Estimates, from a fitted model

For each compound: ML-estimated Debye temperature [kelvins]; ML-estimated thermal conductivity [W/(cm K)]; ML-estimated melting point T_m [K]; ML-estimated ΔH_f [eV/atom]
CuTiS₂ is 338, 0.0138, 1300, -1.11
MgTe₄ is 189, 0.0091, 870, -0.38
cubic Ho₂Te₃ (F-43m, no. 216) is 191, 0.0158, 1800, -1.56
Cs2CuB2F10 is 211, 0.0136, 680, -2.93
HgGa2O4 is 327, 0.0425, 1400, -1.72
CuSi2(BO4)2 is 637, 0.065, 1500, -2.60
ZrPdB is 402, 0.163, 2000, -0.84
CsNaTe is 140, 0.0072, 1000, -1.19
Nb₃Ga₀.₂Sn₀.₈ is 248, 0.087, 2000, -0.19
PrGe3Rh is 297, 0.189, 1500, -0.76
Ba0.26Sr0.74Pb3 is 133, 0.139, 970, -0.43
Mg₃Sb₁.₄₁₂₅P₀.₀₈Bi₀.₄₉₇₅Te₀.₀₁ is 210, 0.0118, 1200, -0.47
NaAl is 331, 0.125, 770, -0.06
Co7Te2 is 277, 0.082, 1300, 0.00
Ni₀.₁Rh₀.₉ is 440, 0.82, 1900, 0.01
Ti₂CuC is 465, 0.206, 1800, -0.53
Sc₂InPd₁.₉₈Pt₀.₀₂ is 265, 0.211, 1600, -0.87
K6Si10O23 is 580, 0.0326, 1400, -2.97
cubic Li₆GaP (Fm-3m, no. 225) is 454, 0.261, 960, -0.43
orthorhombic RbGa₂S₃ (Cmcm, no. 63) is 221, 0.0187, 1100, -1.19
GdAl₃ is 358, 0.256, 1700, -0.45
ErRh₂Ge₂ is 310, 0.186, 1900, -0.89
BaAgBi2 is 162, 0.115, 1000, -0.58
orthorhombic TiGeIr (Pnma, no. 62) is 327, 0.0501, 1900, -0.78
K₃Eu₂B₅O₁₁ is 342, 0.0259, 1300, -2.80
LuAs₂Pt is 230, 0.076, 1500, -0.94
cubic AlCo₃Ge (Pm-3m, no. 221) is 443, 0.134, 1400, -0.32
Pb₄Cr₃O₁₀ is 246, 0.0162, 1300, -1.69
cubic Gd₃Sn (Pm-3n, no. 223) is 192, 0.057, 1800, -0.58
Ca₄Ni₃H₁₂ is 549, 0.414, 1100, -0.48
Y₄Pd₇As₆ is 267, 0.134, 1600, -1.00
Cr4GaFe is 512, 0.084, 1600, -0.05